# Output of a DFT surrogate for known or invented materials (not simulated directly)

Crystal & Theory & Remark & Estimated Tauc gap [eV] \\
\hline
amorphous P27Te40Se33 & ML-r²SCAN with HSE06's shift & a learned potential made the glass; this method failed a lab check & 0.87 \\